ML-r2SCAN with HSE06 band edges gives Ag vacancy in Ag2CaZrSe2S2 (space group C2) (remark: further charges may be stable) a (0/−) CTL above the VBM of 0.05 eV.